# A fitted model's guesses (not simulated directly)

* GaZr6N4 (space group Cmcm): ML-r2SCAN meta-GGA E<sub>f</sub> -1.57 eV atom⁻¹